Predictions of a model fitted to DFT for real and hypothetical materials (not first-principles results).

Compound	Space group	Method	High-frequency dielectric constant ε_∞
Cs8AlSi4Au3	P61	ML-DFT-r2SCAN	6.6